Cs3Li3Am6Zr5O15 (Amm2) by ML-DFT-r2SCAN -> estimated band gap Eg 0.0 eV
YAlZn2Ru (P4/mmm) by ML-DFT-r2SCAN -> estimated band gap Eg 0.0 eV
KAlInGaAs (P21/c) by ML-r2SCAN+rVV10 -> estimated band gap Eg 0.0 eV
CuAuSiSe3 (Iba2) by ML-r2SCAN+rVV10 -> estimated band gap Eg 0.8 eV
Ca2MgCrN4 (Pmn21) by ML-DFT-r2SCAN -> estimated band gap Eg 1.7 eV
MgAl2Ge2O8 (P-1) by ML-r2SCAN+rVV10 -> estimated band gap Eg 4.1 eV
Pd5ZnIn4 (P4/mmm) by ML-DFT-r2SCAN -> estimated band gap Eg 0.0 eV
yttrium trifluoride (R-3c) by ML-DFT-r2SCAN -> estimated band gap Eg 7.7 eV